KInO2 (R-3m), paired K-on-In and In-on-K antisites, charge: 0 by ML-DFT (r2SCAN) → formation energy of a close antisite pair 3.15 eV
Na8AmO6 (R-3) by ML-DFT (r2SCAN) → valence-band hole effective mass 14.0 m_0
SrTeF6 (R-3) by ML-hybrid DFT (HSE06) → optical dielectric constant 2.27
CaSiP2 (I-42d) by ML-r²SCAN+rVV10 → formation energy per atom -0.78 eV per atom
monolayer BiOBr on CoSi2(111) by ML-r²SCAN+rVV10 with HSE06 band edges (remark: this method failed a lab check) → n-SBH 0.07 eV
face-centered tetragonal indium metal, dilute solid solution of sulfur by ML-DFT (r2SCAN) → dissolution energy from the elemental solute 0.11 eV
amorphous 51.5SiO2–22.7Ta2O5–25.8PbO (mol%) by ML-r²SCAN+rVV10 (remark: a learned potential made the glass) → mass density 5.65 g/cm³
trilithium tantalate (Li3TaO4) (P2/c), at T = 300 K by ML-DFT (r2SCAN) → lattice thermal conductivity without isotope scattering 3.3 W/(m K)
Bi2TeBr (R-3m) by ML-r²SCAN+D4 → bulk modulus 23.2 GPa
AlxGa1−xP (x = 0.6875)–GaAs heterointerface (substrate: Al0.8125Ga0.1875P(001)) by ML-HSE06 with spin–orbit coupling (remark: this method failed a lab check) → VBO (first layer relative to the second layer) -1.12 eV
PbLa5Te4(001) surface (I4/m) by ML-r²SCAN+rVV10 → workfunction 2.90 eV
ZnSe–ZnSe1−xTex (x = 0.125) heterointerface (substrate: AlAs0.5Sb0.5(110)) by ML-HSE06 with spin–orbit coupling (remark: this method failed a lab check) → CBO (second layer relative to the first layer) 0.08 eV
Ni48P12Zr33Co7 metallic glass by ML-DFT (r2SCAN) (remark: a learned potential made the glass) → mass density 7.59 g/cm³
face-centered cubic aluminium, dilute solid solution of copper by ML-DFT (r2SCAN) → dissolution energy from the elemental solute -0.09 eV
amorphous 58.5Sc2O3–21.7Bi2O3–8.5Y2O3–11.3SiO2 (mol%) by ML-r²SCAN+rVV10 (remark: a learned potential made the glass) → E 101 GPa
Ir(111) bonded to rock salt-type NbN(110) by ML-r²SCAN+rVV10 (remark: this method failed a lab check) → work of separation W_sep 4.25 J m⁻²
Li2Mo3S4 (P1) by ML-r²SCAN+rVV10 → predicted band gap 1.60 eV
Ir(100) on top of ZrH2(101), lattice match 2 by ML-r²SCAN+rVV10 (remark: this method failed a lab check) → work of separation W_sep 4.67 J m⁻²
Nb5Se4(110) on top of Lu2O3(100) by ML-r²SCAN+rVV10 (remark: this method failed a lab check) → work of separation W_sep 1.30 J m⁻²
BiAlB2O6 (C2/c), at T = 300 K by ML-DFT (r2SCAN) → lattice thermal conductivity without isotope scattering 4.6 W/(m K)
Sr3PI3(100) surface (I4132) by ML-DFT (r2SCAN) → ionization potential (IP) 4.53 eV
ScCr5O8 (F-43m) by ML-r²SCAN and HSE06 → static dielectric constant 11.4
Zr2N2S(0001)/rhombohedral Al2O3(11-23) heterostructure by ML-r²SCAN+rVV10 with HSE06 band edges → VBO (film relative to the substrate) 2.37 eV
ZnGa2O4 (Imma) by ML-HSE06, on the structure from r²SCAN+rVV10 → electronic contribution to the relative permittivity at the HSE06 level 3.78
K2W3S4 (Pm-3m), S and W on each other's sites, charge: 0 by ML-r²SCAN+rVV10 → formation energy of a close antisite pair 5.25 eV
a-Sn15La6Se79 by ML-DFT (r2SCAN) (remark: a learned potential made the glass) → zero-frequency dielectric constant 12.8
LuCuGa2 (Cmcm) by ML-DFT (r2SCAN) → formation energy per atom -0.52 eV per atom
RaAl2Bi2B2O10 (R-3m) by ML-DFT (r2SCAN) → static dielectric constant 16.1
Na4WSe4S (P3) by ML-r²SCAN+rVV10 → predicted band gap 1.05 eV
MgZnGaAu2 (P4/mnc) by ML-DFT (r2SCAN) → bare plasma frequency ωpl 6.57 eV
amorphous 67SiO2–13.6Ta2O5–19.3SrO (mol%) by ML-hybrid DFT (HSE06) (remark: a learned potential made the glass) → predicted Eg including tail states 5.13 eV
amorphous Pb56Mo24Ni20 oxide by ML-r²SCAN+rVV10 (remark: a learned potential made the glass) → mass density 7.29 g/cm³